Estimates, from a fitted model

# ML-estimated ionisation energy [electron-volts]; ML-estimated mean atomic volume [Å³]; ML-estimated characteristic Debye temperature [kelvin]
CI3N2O5Sn, 7.16 23.4 146
Zn0.4Sn1.6N2, 5.26 14.22 394
Sb2Se2.82Te0.18 (Pnma, no. 62), 5.21 27.5 176
CdGaNSe, 6.20 18.52 306
RbCd2Br5, 7.26 32.1 129
Zn1.6Sn0.4N2, 5.52 12.04 468
Rb4Hf3Se14, 4.32 29.7 165
Sr3Sb0.98P0.02As, 2.88 34.3 229
CsAg2Sb, 3.04 31.4 125
Cu1.7Li0.3SnS3, 5.46 20.1 282
CoI3, 6.26 33.9 122
Cu2H5C3SN4Cl2, 6.25 12.58 265
RbPC2F, 5.47 21.2 183
CH5N2GeBr3, 6.48 16.69 180
As2Mg6Sb6Sn3, 4.93 28.3 231
GeH5CN2O3, 7.63 9.78 333
Sn0.6In0.4H5CI3N2, 5.60 20.7 145
Ge3P2, 5.20 20.0 344
FeSbTe, 5.01 20.6 356
C6H4HgCl2N3, 7.01 13.57 188
BaRh2O4, 3.43 13.72 306
Li4CaAs2, 3.89 18.21 432
Bi9ClI2Pd, 5.17 33.4 114
Cs2.91Tl0.09PrCl6, 6.67 38.9 138